According to ML-r2SCAN+rVV10 with HSE06 band edges, the As(0001)/1L Sb2Te3 contact (remark: this method failed a lab check) has an n-type barrier height of -0.1 eV.

According to ML-r2SCAN+rVV10 with HSE06 band edges, the Rh(100)/1L GaS contact (remark: this method failed a lab check) has an n-type barrier height of 1.0 eV.

At the ML-r2SCAN+rVV10 with HSE06 band edges level, the In(001)/1L BiOBr contact (remark: this method failed a lab check) shows an n-type barrier height of -0.4 eV.

According to ML-r2SCAN+rVV10 with HSE06 band edges, monolayer HfS2 on Ag(111) (remark: this method failed a lab check) has an n-type barrier height of 0.2 eV.

According to ML-r2SCAN+rVV10 with HSE06 band edges, the Ru(10-11)/1L Bi2Se3 contact (remark: this method failed a lab check) has an n-type barrier height of -0.5 eV.

At the ML-r2SCAN+rVV10 with HSE06 band edges level, the Au(100)/1L SnSe contact (remark: this method failed a lab check) shows an n-type barrier height of 0.9 eV.

At the ML-r2SCAN+rVV10 with HSE06 band edges level, the RuAl(110)/1L WSSe (Se side down) contact (remark: this method failed a lab check) shows an n-type barrier height of 1.0 eV.

At the ML-r2SCAN+rVV10 with HSE06 band edges level, the Ni(111)/1L TiS3 contact (remark: this method failed a lab check) shows an n-type barrier height of 0.2 eV.

According to ML-r2SCAN+rVV10 with HSE06 band edges, the Cd(10-10)/1L MoSSe (S side down) contact (remark: this method failed a lab check) has an n-type barrier height of 0.3 eV.

At the ML-r2SCAN+rVV10 with HSE06 band edges level, the HfTe2/1L SnSe contact (remark: this method failed a lab check) shows an n-type barrier height of 1.4 eV.

According to ML-r2SCAN+rVV10 with HSE06 band edges, the Sn(100)/1L MoSi2N4 contact (remark: this method failed a lab check) has an n-type barrier height of 0.4 eV.

At the ML-r2SCAN+rVV10 with HSE06 band edges level, monolayer PtSe2 on Ag(111) (remark: this method failed a lab check) shows an n-type barrier height of 0.7 eV.

At the ML-r2SCAN+rVV10 with HSE06 band edges level, the NiAl(110)/1L WSe2 contact (remark: this method failed a lab check) shows an n-type barrier height of 0.7 eV.

At the ML-r2SCAN+rVV10 with HSE06 band edges level, monolayer Sb2Te3 on Ni(100) (remark: this method failed a lab check) shows an n-type barrier height of -0.2 eV.

According to ML-r2SCAN+rVV10 with HSE06 band edges, monolayer antimonene on Sn(101) (remark: this method failed a lab check) has an n-type barrier height of 0.7 eV.

At the ML-r2SCAN+rVV10 with HSE06 band edges level, the RhTe2/1L GaSe contact (remark: this method failed a lab check) shows an n-type barrier height of 1.5 eV.

At the ML-r2SCAN+rVV10 with HSE06 band edges level, the In(001)/1L MoS2 contact (remark: this method failed a lab check) shows an n-type barrier height of 0.3 eV.

At the ML-r2SCAN+rVV10 with HSE06 band edges level, the VN(100)/1L GaTe contact (remark: this method failed a lab check) shows an n-type barrier height of 0.4 eV.

According to ML-r2SCAN+rVV10 with HSE06 band edges, the Y(10-10)/1L GaSe contact (remark: this method failed a lab check) has an n-type barrier height of 1.7 eV.

At the ML-r2SCAN+rVV10 with HSE06 band edges level, the Ti2CCl2/1L WSSe (S side down) contact (remark: this method failed a lab check) shows an n-type barrier height of 0.7 eV.

According to ML-r2SCAN+rVV10 with HSE06 band edges, monolayer WSi2N4 on TiN(100) (remark: this method failed a lab check) has an n-type barrier height of 0.1 eV.

According to ML-r2SCAN+rVV10 with HSE06 band edges, monolayer Bi2Se3 on Ir(110) (remark: this method failed a lab check) has an n-type barrier height of -0.5 eV.

According to ML-r2SCAN+rVV10 with HSE06 band edges, the Sb(0001)/1L WSSe (S side down) contact (remark: this method failed a lab check) has an n-type barrier height of 0.3 eV.

According to ML-r2SCAN+rVV10 with HSE06 band edges, the HfN(100)/1L α-In2Se3 (octahedral In down) contact (remark: this method failed a lab check) has an n-type barrier height of -0.4 eV.

According to ML-r2SCAN+rVV10 with HSE06 band edges, the Co(0001)/1L HfS2 contact (remark: this method failed a lab check) has an n-type barrier height of 0.3 eV.

At the ML-r2SCAN+rVV10 with HSE06 band edges level, the Ru(0001)/1L ZrSe3 contact (remark: this method failed a lab check) shows an n-type barrier height of 0.2 eV.

According to ML-r2SCAN+rVV10 with HSE06 band edges, the Nb(100)/1L MoSSe (S side down) contact (remark: this method failed a lab check) has an n-type barrier height of 0.8 eV.

At the ML-r2SCAN+rVV10 with HSE06 band edges level, the Cu(110)/1L GeSe contact (remark: this method failed a lab check) shows an n-type barrier height of 0.9 eV.

At the ML-r2SCAN+rVV10 with HSE06 band edges level, the PtTe/1L BiOI contact (remark: this method failed a lab check) shows an n-type barrier height of 0.0 eV.

At the ML-r2SCAN+rVV10 with HSE06 band edges level, the CoSi2(110)/1L Sb2Te3 contact (remark: this method failed a lab check) shows an n-type barrier height of -0.1 eV.

At the ML-r2SCAN+rVV10 with HSE06 band edges level, the TiN(110)/1L SnSe2 contact (remark: this method failed a lab check) shows an n-type barrier height of 0.1 eV.

According to ML-r2SCAN+rVV10 with HSE06 band edges, the Sc(0001)/1L antimonene contact (remark: this method failed a lab check) has an n-type barrier height of 1.1 eV.